Machine-learning estimates, not calculations

monoclinic PbTi3O7 (100)/tetragonal Cu2CdSnS4 (001) interface
functional: surrogate r2SCAN+rVV10
separation work: 0.44 J m⁻²

hexagonal MgB2 (10-10)/trigonal Mg3Sb2 (0001) interface
functional: surrogate r2SCAN+rVV10
remark: this method failed a lab check: work of separation
separation work: 1.89 J m⁻²

B2 NdCd (110)/tetragonal Mo2B (001) interface
functional: surrogate r2SCAN+rVV10
separation work: 3.11 J m⁻²

cubic TiNiSn (110)/defect chalcopyrite ZnIn2Te4 (100) interface
functional: surrogate r2SCAN+rVV10
separation work: 1.6 J m⁻²

cubic YPt3 (110)/monoclinic NbSb2 (001) interface
functional: surrogate r2SCAN+rVV10
separation work: 3.81 J m⁻²

P4/nmm Ta2Se(001) on P6/mmm ScB2(11-20)
functional: surrogate r2SCAN+rVV10
separation work: 0.92 J m⁻²

tetragonal Nb5Ge3 (110)/CsCl-type TiRe (110) interface
functional: surrogate r2SCAN+rVV10
separation work: 4.84 J m⁻²

B2 PrCd (111)/hexagonal MnAs (10-10) interface
functional: surrogate r2SCAN+rVV10
separation work: 2.07 J m⁻²